ZnBeTe₂ (I4̄2d)
functional: ML-r²SCAN+rVV10
highest lattice vibrational frequency: 480 cm^-1

Ba4AmCr5Pb2O16 (P-3m1)
functional: ML-r²SCAN+U
highest lattice vibrational frequency: 754 cm^-1

Y4Lu2Nb3AlGa2O21 (P21/c)
functional: ML-DFT-r2SCAN
highest lattice vibrational frequency: 835 cm^-1

SrCaMnF₆ (Fd3̄m)
functional: ML-r²SCAN+U
highest lattice vibrational frequency: 464 cm^-1

HfFe₂P₂ (P6̄2m)
functional: ML-DFT-r2SCAN
highest lattice vibrational frequency: 459 cm^-1

ThHf₈Se₁₈ (P3m1)
functional: ML-r²SCAN+rVV10
highest lattice vibrational frequency: 245 cm^-1

SrCdP₃O₂N₅ (P2₁/c)
functional: ML-DFT-r2SCAN
highest lattice vibrational frequency: 1268 cm^-1

Ba₂CuCrO₃Se (P4/nmm)
functional: ML-DFT-r2SCAN
highest lattice vibrational frequency: 660 cm^-1

NiVTaO₆ (P4₂nm)
functional: ML-r²SCAN+U
highest lattice vibrational frequency: 871 cm^-1

LuMoO4 (P2/c)
functional: ML-r²SCAN+U
highest lattice vibrational frequency: 832 cm^-1

SrAg₂PbS₄ (I222)
functional: ML-DFT-r2SCAN
highest lattice vibrational frequency: 331 cm^-1

Ag₂CuGeS₄ (I4̄)
functional: ML-DFT-r2SCAN
highest lattice vibrational frequency: 371 cm^-1